Output of a DFT surrogate for possibly hypothetical materials:

PrZnAsO [Ama2], 300 K by ML-r2SCAN → lattice thermal conductivity κ_pure of isotopically pure material 5.8 W m-1 K-1
SrCd₃O₄ [Cm] by ML-r2SCAN → lattice contribution to the thermal conductivity at 300 K (directional average, single isotope per element, r2SCAN + BTE) 5.3 W m-1 K-1
AgBe₂InSe₄ [I4̄2m] by ML-r2SCAN → lattice contribution to the thermal conductivity at 300 K (directional average, single isotope per element, r2SCAN + BTE) 4.4 W m-1 K-1
Sr₄HfZr₃Ta₂O₁₇ [P2₁2₁2] by ML-r2SCAN → lattice contribution to the thermal conductivity at 300 K (directional average, single isotope per element, r2SCAN + BTE) 2.35 W m-1 K-1
magnesium selenide (MgSe) [Fm3̄m], temperature: 300 by ML-r2SCAN+rVV10 → lattice contribution to the thermal conductivity at 300 K (directional average, single isotope per element, r2SCAN + BTE) 11.4 W m-1 K-1
YGaFe₂O₆ [Pnma], 300 K by ML-r2SCAN+U → lattice thermal conductivity κ_pure of isotopically pure material 5.1 W m-1 K-1
Ca3AsN [Pnma], at 300 K by ML-r2SCAN → lattice thermal conductivity κ_pure of isotopically pure material 2.64 W m-1 K-1
CaTi₂Cd₂GaSb₃Pt₂ [P1], 300 K by ML-r2SCAN → lattice thermal conductivity κ_pure of isotopically pure material 2.22 W m-1 K-1